Source of all values: a machine-learned model estimating the named method's output, not calculations or measurements. Some random noise has been added.

The ML-predicted r2SCAN+rVV10 interfacial work of separation for an interface holding B impurities at 8.2e14 cm⁻² between Sn(100) and ζ-Fe2N-type W2C(111) (remark: this method has passed no lab check, and failed one on pairs that react) is 1.3 J/m2.
With exchange and correlation described by ML-predicted HSE06, the pairing energy (isolated neutral defects minus neutral pair, positive if bound) for substitutional Al on the Ga site next to P occupying one Ga site in GaSb is 0.68 eV.
For Be at a site normally held by Al next to a single Ta atom replacing Al in rhombohedral LaAlO3 (remark: all defects neutral), the defect-defect binding energy at the ML-predicted HSE06 level of theory is 4.6 eV.
For the 1NN complex of Y on the In sublattice with an interstitial Ti atom in InGaAs2, we find the ML-predicted HSE06 neutral complex binding energy to be about 0.8 eV.
Note that the ML-predicted HSE06 pairing energy (isolated neutral defects minus neutral pair, positive if bound) for the As-on-Ge substitution directly beside Li occupying one Ge site in germanium is 2.0 eV.
What does ML-predicted HSE06 give for the neutral-state binding energy of a defect pair in TiO2 (I41/amd) with substitutional Ta on the Ti site next to the Mn_Ti substitutional defect? 2.5 eV.
The ML-predicted HSE06 functional places the association energy (energy released on pairing, with all species neutral) for a single Li interstitial in the first coordination shell of an extra Zn atom between lattice sites in wurtzite AlN at about 1.30 eV.
In this work, the dopant segregation energy (best interface site relative to the semiconductor interior, negative if the interface is preferred) for the Hf5Ge3/Si(111) heterointerface hosting Sc at an interstitial site (remark: an idealized interface) at the ML-predicted r2SCAN level is -3.0 eV.
The predicted segregation energy (final minus initial energy as the dopant leaves the semiconductor interior for the best interface site) for Be substituting for Si in the interfacial region of TiC (rock salt)/Si(111) (remark: an idealized interface), using ML-predicted r2SCAN, is -2.0 eV.
In this work, the interfacial dopant segregation energy for a single Al interstitial at the RhSi/Si(001) interface (remark: an idealized interface) at the ML-predicted r2SCAN level is -3.21 eV.
We report the ML-predicted r2SCAN relaxed interfacial work of separation for the Bi(0001)-on-rutile-type SiO2(110) interface carrying 4.0 atoms/nm² of Ti (remark: not checked against measurements) as about 0.80 J/m².
